Estimated by a model fitted to DFT

## Im-3m Nb(110) on I4/mcm Ir3Si(001)
ML-r2SCAN+rVV10 results
work of separation: 6.01 J/m²

## Na(100)/BiOF(001) stack
ML-r2SCAN+rVV10 results
remark: this method failed a lab check: work of separation
work of separation: 0.58 J/m²